Neural-network predictions for known or invented materials (not simulated directly).

Calculations on the (111) surface of Ca6SbAs3 (Ia-3) with ML-r²SCAN+rVV10 yield an ionization energy of 3.46 eV.